These calculated values have been blurred a little, so none is exact

compound & case & theory & binding energy for La_Zr(-1) + H_i(+1) → La_Zr–H_i(0) [eV] \\
\hline
monoclinic ZrO2 & complex of an interstitial H atom and La at a site normally held by Zr at nearest-neighbour separation & approximate HSE06 & 0.38 \\